Surrogate-model predictions for real and hypothetical materials.

ML-r2SCAN+rVV10 predicts that Zn (0001) in contact with Zr-terminated SrZrO3 (101) (remark: this method failed a lab check) has an interfacial cleavage energy of 0.82 J/m^2.
ML-r2SCAN+rVV10 predicts that Os (0001) in contact with ZnGa2O4 (001) (remark: this method failed a lab check) has an interfacial cleavage energy of 1.40 J/m^2.
ML-r2SCAN+rVV10 gives Pt3Sn (111) in contact with Re-terminated ReB2 (0001) (remark: this method failed a lab check) an interfacial cleavage energy of 4.37 J/m^2.
ML-r2SCAN+rVV10 gives Pt3Sn (111) in contact with brookite-structured TiO2 (001) (remark: this method failed a lab check) an interfacial cleavage energy of 0.95 J/m^2.
ML-r2SCAN+rVV10 gives Rh (001) in contact with NbC (001) (remark: this method failed a lab check) an interfacial cleavage energy of 3.90 J/m^2.
ML-r2SCAN+rVV10 predicts that Os (0001) in contact with PbWO4 (001) (remark: this method failed a lab check) has an interfacial cleavage energy of 1.03 J/m^2.
ML-r2SCAN+rVV10 gives Pb (001) in contact with BeO (10−10) (remark: this method failed a lab check) an interfacial cleavage energy of 0.33 J/m^2.
ML-r2SCAN+rVV10 gives Zn(0001) on TiSi-ended Ti5Si3(10−11) (Mn5Si3 structure) (remark: this method failed a lab check) an interfacial cleavage energy of 2.40 J/m^2.
ML-r2SCAN+rVV10 predicts that CuPd (110) in contact with Nb2O5 (111) (remark: this method failed a lab check) has an interfacial cleavage energy of 1.04 J/m^2.
ML-r2SCAN+rVV10 predicts that Ir (111) in contact with TiSi-terminated Ti5Si3 (10−11) (remark: this method failed a lab check) has an interfacial cleavage energy of 4.95 J/m^2.
ML-r2SCAN+rVV10 predicts that Ru (0001) in contact with Y2O3 (110) (remark: this method failed a lab check) has an interfacial cleavage energy of 1.46 J/m^2.
ML-r2SCAN+rVV10 gives TiAl (101) in contact with La2SiO5 (−101) (remark: this method failed a lab check) an interfacial cleavage energy of 1.32 J/m^2.
ML-r2SCAN+rVV10 predicts that Co(0001) on Mo-ended Mo2B(001) (CuAl2 structure) (remark: this method failed a lab check) has an interfacial cleavage energy of 5.02 J/m^2.
ML-r2SCAN+rVV10 gives Bi(0001) on ZrO2(111) (baddeleyite structure) (remark: this method failed a lab check) an interfacial cleavage energy of 0.35 J/m^2.
ML-r2SCAN+rVV10 predicts that Pd (111) in contact with V2O5 (001) (remark: this method failed a lab check) has an interfacial cleavage energy of 0.76 J/m^2.
ML-r2SCAN+rVV10 predicts that Cu (001) in contact with LiTaO3 (10−10) (remark: this method failed a lab check) has an interfacial cleavage energy of 0.98 J/m^2.